Surrogate-model predictions

ML-r2SCAN+rVV10 run on film of PdCoO₂(011̄5) on Fe₂B(001) finished: work of separation = 3.1 J/m^2
ML-r2SCAN+rVV10 run on C2/m TaSb2(10-1) on Pnma InSbS3(001) (remark: this method failed a lab check: work of separation) finished: work of separation = 0.6 J/m^2
ML-r2SCAN+rVV10 run on film of Ni₂B(101) on Ta₂Si(101) finished: work of separation = 4.7 J/m^2
ML-r2SCAN+rVV10 run on film of Ti₃AlC₂(0001) on RuO₂(101) finished: work of separation = 5.6 J/m^2
ML-r2SCAN+rVV10 run on film of Pt₂Ge₃(201) on ScAlN₂(010) [wurtzite (10-10)] (remark: this method failed a lab check: work of separation) finished: work of separation = 2.4 J/m^2
ML-r2SCAN+rVV10 run on film of ZrRh₃(100) on PtGe₂(101) finished: work of separation = 3.8 J/m^2
ML-r2SCAN+rVV10 run on film of NiB(010) on Re(0001) finished: work of separation = 4.1 J/m^2
ML-r2SCAN+rVV10 run on MoSi₂(101) with a Cu(111) overlayer (remark: this method has passed no lab check, and failed one on pairs that react) finished: work of separation = 3.5 J/m^2
ML-r2SCAN+rVV10 run on BeAl₂O₄(101) with an Os(0001) overlayer (remark: this method failed a lab check: a work of adhesion's change between two substrates) finished: work of separation = 1.4 J/m^2
ML-r2SCAN+rVV10 run on film of NiMnSb(110) on Nb₂Se(100) finished: work of separation = 1.8 J/m^2
ML-r2SCAN+rVV10 run on film of Ti₃InN(111) on Bi(0001) finished: work of separation = 1.4 J/m^2
ML-r2SCAN+rVV10 run on film of Ni(100) on Sn(100) finished: work of separation = 3.1 J/m^2